Surrogate-model predictions

cubic diindium trioxide, complex formed by an indium-site vacancy and lithium at an interstitial site by ML-hybrid DFT (HSE06) -> binding energy (positive if they attract) (between neutral defects) 1.89 eV
m-hafnium(IV) oxide, complex formed by a manganese-on-hafnium substitution and a sodium-on-hafnium substitution by ML-estimated hybrid DFT (HSE06) -> binding energy (positive if they attract) (Fermi level at the conduction band's bottom) -1.75 eV
zinc-blende AlAs [F-43m], Cu on Al's site next to interstitial Mn by surrogate hybrid DFT (HSE06) -> binding energy (positive if they attract) (between neutral defects) 2.58 eV
magnesium monoxide (MgO), complex formed by a fluorine-on-oxygen substitution and a sulfur-on-oxygen substitution by ML-predicted hybrid DFT (HSE06) -> binding energy (positive if they attract) (Fermi level at the valence band's top) -0.68 eV
YOF [R-3m], vanadium migration by the interstitial mechanism, rhombohedral, charge +2 by ML-predicted DFT (r2SCAN) -> migration barrier 1.58 eV
α-calcium difluoride, complex formed by an aluminum-on-calcium substitution and a carbon-on-calcium substitution by estimated hybrid DFT (HSE06) -> binding energy (positive if they attract) (between neutral defects) 2.67 eV
zinc-blende carborundum, complex formed by a bismuth-on-silicon substitution and chlorine at an interstitial site by ML-estimated hybrid DFT (HSE06) -> binding energy (positive if they attract) (Bi_Si(+1) + Cl_i(-1) → Bi_Si–Cl_i(0)) 0.68 eV
c-boron nitride, complex formed by a bromine-on-nitrogen substitution and sodium at an interstitial site by surrogate hybrid DFT (HSE06) -> binding energy (positive if they attract) (Br_N(0) + Na_i(+1) → Br_N–Na_i(+1)) 0.68 eV